| Formula | Space group | Theory | r2SCAN+SOC band gap [eV] |
|---|---|---|---|
| SrSn(BO3)2 | R-3, no. 148 | ML-r2SCAN with spin–orbit coupling | 4.68 |
| KLi2BN2 | I4/mmm, no. 139 | ML-r2SCAN with spin–orbit coupling | 3.65 |
| NaS | I4/mcm, no. 140 | ML-r2SCAN with spin–orbit coupling | 1.89 |
| Rb2HPaS4 | P2/m, no. 10 | ML-r2SCAN with spin–orbit coupling | 1.50 |
| BaPtO3 | P3121, no. 152 | ML-r2SCAN with spin–orbit coupling | 1.95 |
| CaHgTe2 | Pmn21, no. 31 | ML-r2SCAN with spin–orbit coupling | 0.76 |
| (NH4)2PdBr6 | R-3m | ML-r2SCAN with spin–orbit coupling | 0.77 |
| Sr2AlSbS5 | Cmc21, no. 36 | ML-r2SCAN with spin–orbit coupling | 1.88 |
| Au2B2Se3O | C2, no. 5 | ML-r2SCAN with spin–orbit coupling | 1.09 |
| K6Li2SnS5 | P-1 | ML-r2SCAN with spin–orbit coupling | 2.34 |
| C30H32Cl2O2Se2Si2 | P-1, no. 2 | ML-r2SCAN with spin–orbit coupling | 1.98 |
| Ba2CrS3O13 | P-4 | ML-r2SCAN with spin–orbit coupling | 0.94 |
| InSe2 | Pm, no. 6 | ML-r2SCAN with spin–orbit coupling | 0.49 |
| CuTaS3 | Pnma | ML-r2SCAN with spin–orbit coupling | 0.56 |
| Rb2SbF5 | Cmcm | ML-r2SCAN with spin–orbit coupling | 5.33 |
| K2Rb2LiAgBr6 | Imm2 | ML-r2SCAN with spin–orbit coupling | 3.32 |
| Cs2HgCl4 | P-42m, no. 111 | ML-r2SCAN with spin–orbit coupling | 3.00 |
| Na3GdI3Br3 | P63/mmc, no. 194 | ML-r2SCAN with spin–orbit coupling | 2.44 |
| RbBaCa3SbCl6 | R3m, no. 160 | ML-r2SCAN with spin–orbit coupling | 2.01 |
| Li5SbTe4I2 | Amm2, no. 38 | ML-r2SCAN with spin–orbit coupling | 0.89 |
| K5CaAgP3 | C2/m, no. 12 | ML-r2SCAN with spin–orbit coupling | 0.40 |
| CsSbH | P1, no. 1 | ML-r2SCAN with spin–orbit coupling | 1.22 |
| KSrNb2O6F | Ima2, no. 46 | ML-r2SCAN with spin–orbit coupling | 2.76 |
| Ba2SbH | P4/nmm | ML-r2SCAN with spin–orbit coupling | 0.80 |